# Output of a DFT surrogate

ML-r2SCAN with HSE06's shift run on amorphous Ga29Ge14Te57 (remark: a learned potential made the glass; this method failed a lab check) finished: estimated Tauc gap = 0.82 eV
ML-DFT-PBEsol run on La4NdRu4As2V2O6 (space group I4/mmm) finished: resistivity at 300 K = 52 μΩ cm
ML-DFT-r2SCAN run on Zn8Cu2Ir (space group Immm) finished: plasma frequency = 5.59 eV
ML-DFT-HSE06 run on K6Si2O7 (space group P2_1/c), Cl_{O} defect (remark: further charges may be stable) finished: transition level above valence band (+1/0) = 4.21 eV
ML-DFT-r2SCAN run on Zn3Mg2As(21-30) slab (space group P6_3/mmc) finished: surface energy = 0.69 J/m²
ML-DFT-r2SCAN run on Co5O8 (space group C2/m), neutral Vac_{Co} defect, Co-rich finished: formation energy = 4.85 eV
ML-DFT-r2SCAN run on NiCu6Dy2Ba4O15 (space group Cmmm), neutral Vac_{O} defect, O-rich finished: formation energy = 1.04 eV
ML-r2SCAN+rVV10 with HSE06 band edges run on film of BaF2(111) on hexagonal MoTe2(0001) finished: valence offset (film less substrate) = -4.02 eV
ML-r2SCAN+rVV10 run on C16H22ORu (space group P2_1) finished: hole mass = 22.2 m_e
ML-r2SCAN+rVV10 run on C5H8NO4Tl (space group P21), (010) surface finished: ionization potential = 5.68 eV
ML-DFT-r2SCAN run on ClAlF6(01-12) slab (space group R-3) finished: ionization potential = 9.51 eV
ML-DFT-r2SCAN run on Ti2CrNa3S6 (space group C2/m) finished: plasma frequency = 1.17 eV
ML-r2SCAN and r2SCAN+rVV10 run on InAlS3 (space group Cmc21) finished: electronic permittivity = 5.67
ML-r2SCAN+rVV10 run on CuInSe2(101) covered by Hf2S(0001) (remark: this method failed a lab check) finished: work of separation = 2.98 J/m²
ML-r2SCAN+rVV10 run on amorphous 55SiO2–24SrO–21ZrO2 (mol%) (remark: a learned potential made the glass) finished: formation energy = -3.23 eV/atom
ML-DFT-r2SCAN run on CdLi5SbBr2Cl4 (space group R-3m) finished: formation energy = -1.63 eV per atom
ML-HSE06+SOC run on junction between Al0.8125Ga0.1875P0.8125Sb0.1875 and In0.375Al0.25Ga0.375P on GaAs0.375P0.625(001) (remark: this method failed a lab check) finished: hole barrier from the first layer into the second = 0.24 eV
ML-r2SCAN+rVV10 with HSE06 band edges run on film of LiBr(100) on SrO(100) finished: valence offset (film less substrate) = -0.90 eV
ML-DFT-r2SCAN run on Ga8Ag3Sr3(112) slab (space group Immm) finished: surface energy = 0.86 J/m²
an ML model of a learned potential run on amorphous Sb16Ge10Se74 finished: density = 4.57 g/cm³
ML-DFT-r2SCAN run on Cu12Nb4SrBa3O20 (space group P-1) finished: electronic permittivity by r2SCAN = 5.60
ML-r2SCAN+rVV10 run on amorphous Hf0.65Ti0.22Ta0.13O0.826N0.826 (remark: a learned potential made the glass) finished: density = 8.85 g/cm³
ML-r2SCAN with HSE06's shift run on amorphous Ge29Si22Te29Se20 (remark: a learned potential made the glass; this method failed a lab check) finished: estimated Tauc gap = 0.88 eV
ML-DFT-r2SCAN run on amorphous 68.4MgO–31.6Al2O3 (mol%) (remark: a learned potential made the glass) finished: static dielectric constant = 9.2
ML-DFT-r2SCAN run on amorphous 51.6SiO2–43.2MgO–5.3Al2O3 (mol%) (remark: a learned potential made the glass) finished: estimated gap with tail states = 4.28 eV
ML-r2SCAN+rVV10 with HSE06 band edges run on Ni(100)/ML MoTe2 junction (remark: this method failed a lab check) finished: electron barrier = 0.71 eV
ML-r2SCAN+U and HSE06 run on LuFe3Au2O9 (space group R-3) finished: static dielectric constant = 19.6
ML-DFT-HSE06 run on Mn2VS4 (space group Pnma) (remark: without LO-TO splitting) finished: highest zone-center phonon frequency = 407 cm⁻¹
ML-DFT-r2SCAN run on Pd5Sr6(010) slab (space group Immm) finished: work function = 2.44 eV
ML-DFT-r2SCAN run on SnAl4CaSi4O16 (space group P-3), at 300 K finished: isotopically pure lattice thermal conductivity = 4.0 W/(m K)
ML-DFT-r2SCAN run on MgSiRu7C (space group P-3m1) finished: bulk modulus = 266 GPa
ML-DFT-r2SCAN run on TaSiSe2O2 (space group P2_1) finished: shear modulus = 22.0 GPa